GaGe3Sr4(120) surface in Pmm2 by ML-r²SCAN => surface energy per unit area 0.66 J m⁻²
Ba6B4Sb7P in Pmn21, (010) surface by ML-r²SCAN => surface energy per unit area 0.43 J m⁻²
amorphous As27Ge15Se53Te5 by ML-r²SCAN+D3 (remark: a learned potential made the glass) => energy of formation -0.07 eV atom⁻¹
amorphous Sb17Ge7S76 by ML-HSE06 (remark: a learned potential made the glass) => estimated bandgap without tail states 2.34 eV
BaAl2Ge2O8 in C2/c, K on Ba's site, in the growth that favours it most by ML-r²SCAN with HSE06 band edges (remark: further charges may be stable) => midgap formation energy 0.66 eV
YCuSiSe2Ge in Cmcm by ML-r²SCAN => electron band mass 0.41 m_0
interface of InGaAs (In content 12.5%) with GaAsP (P content 31.25%), coherently strained to (001)-oriented GaP0.75Sb0.25 by ML-HSE06 + spin-orbit coupling (remark: this method failed a lab check) => CBO (GaAs0.6875P0.3125 relative to In0.125Ga0.875As) 0.33 eV
Rb8PdI6 in Pm-3m, (211) surface by ML-r²SCAN+rVV10 => surface energy per unit area 0.23 J m⁻²
S6Sc2U(0001) surface in P-31m by an ML model of the study of adsorption in HSE06+D4 (starting from r²SCAN's structures) => E_ads of CH3 (HSE06+D4) 0.83 eV
Cd(0001) deposited on SrF2(110) by ML-r²SCAN+rVV10 with HSE06 band edges => Schottky barrier to the conduction band 3.66 eV
Engel's salt (KMgH9C2O10) by ML-HSE06 => high-frequency dielectric constant 2.19
Li2Mo4Na2Nb3O24V in Imm2 by ML-r²SCAN and r²SCAN+rVV10 => high-frequency dielectric constant 4.67